# Machine-learning estimates

| formula | symmetry | theory | remark | predicted bandgap energy [eV] |
|---|---|---|---|---|
| Ti₆VNS₁₃ | R3 | ML-HSE06+D3 | - | 0.50 |
| K₂LiCoF₆ | Immm | ML-HSE06 | - | 4.10 |
| Rb₃HClF | P2₁/m | ML-HSE06 | - | 4.55 |
| Ba₆Te₅Se | C2/m | ML-HSEsol | - | 2.31 |
| AuSbO4 | Cmmm | ML-HSE06 | - | 2.15 |
| Rb₃ZnMg₂F₉ | P3̄m1 | ML-HSE06 | - | 8.43 |
| Na₅Fe₄(VS₄)₅(SeS₄) | Pmc2₁ | ML-HSE06 | - | 1.54 |
| ZnY2Te4 | Imma | ML-G0W0 with spin-orbit coupling | - | 0.98 |
| GaNbWO6 | Pbcn | ML-HSE06 | - | 1.47 |
| K3GeBS5 | P-1 | ML-GW (G₀W₀@r2SCAN) | - | 4.75 |
| Au3AsIn2S2 | C2 | ML-HSE06 | - | 1.19 |
| C₆H₄Cl₂N₂O₂ | P2₁/c | ML-DD-RSH-CAM with spin-orbit coupling | - | 5.70 |
| MnSi₄Ge₄S₃ | C2 | ML-G0W0 with spin-orbit coupling | - | 1.19 |
| CsAs₃O₈ | C2/c | ML-DD-r2SCANH with spin-orbit coupling | - | 6.46 |
| ordered Cd₀.₈Zn₀.₂Te | Cm | ML-HSE06+D3 | - | 1.69 |
| Ba₇CuNb₁₆O₄₈ | Pmma | ML-HSE06 | - | 2.86 |
| Na3GaNiH8 | Imm2 | ML-HSE06 | - | 2.49 |
| BeGaSiP3 | P2221 | ML-HSE06 | - | 1.84 |
| HfPaCrGeO₈ | P4mm | ML-HSE06 | - | 3.69 |
| Hg2CdCuBr8 | R3m | ML-HSE06 | - | 1.53 |
| Ca₅C₂N₆ | P2₁/m | ML-GW (G₀W₀@r2SCAN) | - | 4.05 |
| NdMgPb | Pnma | ML-HSE06 | 4f levels left out | 0.00 |
| Y₃MnInS₇ | P6₃ | ML-HSE06 | - | 2.76 |
| Ti₈H₉NOS | P1̄ | ML-HSE06 | - | 0.00 |
| Sr₂YSe₄ | P2₁/m | ML-HSE06 | - | 0.00 |
| BiTiI₄ | P2/m | ML-HSE06 | - | 1.75 |
| ordered Bi₂Te₁.₅S₁.₅ | R3̄m | ML-DD-r2SCANH | - | 0.57 |
| Cd12In3Ga6SiTe2 | C2/m | ML-HSE06 | - | 0.00 |
| CoScCr2O6 | Pmn21 | ML-HSE06 | - | 3.26 |
| SrPbLa₈Si₆O₂₆ | P3 | ML-HSE06 | - | 5.63 |
| Pb₂AlNbO₆ | Fm3̄m | ML-HSE06 | - | 3.58 |
| RhPt₂Au | R3̄m | ML-HSE06 | - | 0.00 |